{"formula": "BaCdSnI₃Br₃", "sg": "Pc, #7", "xc": "ML-HSE06 hybrid DFT", "estimated band gap [eV]": 3.12}
{"formula": "CsBeVS3", "sg": "C2221", "xc": "ML-HSE06 hybrid DFT", "estimated band gap [eV]": 2.01}
{"formula": "Ca₂Cu₄AsGe₃", "sg": "P-4m2, #115", "xc": "ML-HSE06 hybrid DFT", "estimated band gap [eV]": 0.00}
{"formula": "CaTl₂TiCl₆", "sg": "C2, #5", "xc": "ML-HSE06 hybrid DFT", "estimated band gap [eV]": 2.61}
{"formula": "NaBaGaS₃", "sg": "Pnma, #62", "xc": "ML-HSE06 hybrid DFT", "estimated band gap [eV]": 3.37}
{"formula": "RbZnNbO₄", "sg": "P31c, #159", "xc": "ML-G0W0 with spin-orbit coupling", "estimated band gap [eV]": 6.73}
{"formula": "CrPO₂Cl₂", "sg": "I4₁md, #109", "xc": "ML-HSE06 hybrid DFT", "estimated band gap [eV]": 3.31}
{"formula": "AcAlWO₆", "sg": "P312, #149", "xc": "ML-HSE06 hybrid DFT", "estimated band gap [eV]": 4.38}
{"formula": "Ba₄BiSbO", "sg": "Cmcm, #63", "xc": "ML-HSE06 hybrid DFT", "estimated band gap [eV]": 1.12}
{"formula": "ThBr2F", "sg": "P63/mmc", "xc": "ML-HSE06 hybrid DFT", "estimated band gap [eV]": 1.80}
{"formula": "K₂CdH₄", "sg": "Pnma, #62", "xc": "ML-DD-r²SCANH with spin-orbit coupling", "estimated band gap [eV]": 6.40}
{"formula": "BaZn3Sb3", "sg": "R-3", "xc": "ML-HSE06 hybrid DFT", "estimated band gap [eV]": 0.00}